Surrogate-model predictions

Formula, Method, Remark, Work of separation [J/m²]
P21/c Sr2B2O5(100) on R-3 CaSnO3(01-12), surrogate r2SCAN+rVV10, -, 0.9
P3121 IrGe4(0001) on R3m MoS2(0001), surrogate r2SCAN+rVV10, this method failed a lab check: work of separation, 0.6
film of CoGa(110) on ZnGa2O4(100), surrogate r2SCAN+rVV10, this method failed a lab check: work of separation, 1.4
film of hexagonal GaN(11-20) on WS2(0001), surrogate r2SCAN+rVV10, -, 0.3
film of CuAl2(110) on ZnTe(110), surrogate r2SCAN+rVV10, this method failed a lab check: work of separation, 0.8
film of Ta2C(01-11) on Er(10-10), surrogate r2SCAN+rVV10, -, 3.1
film of ZnGa2O4(111) on BaBiO3(001), surrogate r2SCAN+rVV10, -, 2.3
film of CsCl(110) on InSe(0001) [P63/mmc], surrogate r2SCAN+rVV10, -, 0.2
film of monoclinic MoO2(010) on ScAl3(100), surrogate r2SCAN+rVV10, -, 2.6
film of In(001) on PdTe(10-11), surrogate r2SCAN+rVV10, -, 1.5
film of Ru(0001) on CrO2(110), surrogate r2SCAN+rVV10, -, 1.9
Fm-3m Ir2P(110) on Pnma GdScO3(100), surrogate r2SCAN+rVV10, this method failed a lab check: work of separation, 1.9